Properties predicted by machine learning (not first-principles results):

Ni on V's site in LaVO4 [P21/c] was studied in ML-HSE06 hybrid DFT (remark: further charges may be stable), where its (1+/0) defect level above the top of the valence band equals 1.56 eV.